Surrogate-model predictions for real and hypothetical materials (not simulated directly)

Q: What does ML-r2SCAN+rVV10 with HSE06 band edges give for the WS$_{2}$(0001)/ScF$_{3}$(100) heterointerface?
A: The VBO (WS$_{2}$ − ScF$_{3}$) is 6.24 eV.

Task: estimate the ML-r2SCAN+rVV10 with HSE06 band edges result for R-3m Ba3As2O8(01-12) on Pnma SrGd2O4(001) (remark: 4f levels left out).
Answer: VBO (Ba$_{3}$As$_{2}$O$_{8}$ − SrGd$_{2}$O$_{4}$) -1.27 eV

Task: estimate the ML-r2SCAN+rVV10 with HSE06 band edges result for the CdP$_{2}$(110)/BAs(111)B heterointerface.
Answer: VBO (CdP$_{2}$ − BAs) -0.83 eV

Task: estimate the ML-r2SCAN+rVV10 with HSE06 band edges result for the Ba$_{2}$ZrO$_{4}$(001)/KMgH$_{3}$(110) heterointerface.
Answer: VBO (Ba$_{2}$ZrO$_{4}$ − KMgH$_{3}$) 0.29 eV